Estimates for ideal, clean interfaces

formula  method  remark  separation work [J/m2]
R-3m LiPb(11-20) on I-4 Ti3Ge(110)  estimated r2SCAN+rVV10  -  1.62
film of hexagonal Nb5N6 (10-10) on AlB2-type ThNi2 (10-11)  estimated r2SCAN+rVV10  -  3.42
film of trigonal PtSe2 (0001) on tetragonal Ca4Sb2O (001)  estimated r2SCAN+rVV10  this method failed a lab check: work of separation  0.59
I4/mmm MoSi2(101) on P63mc MgTe(10-10)  estimated r2SCAN+rVV10  this method failed a lab check: work of separation  0.81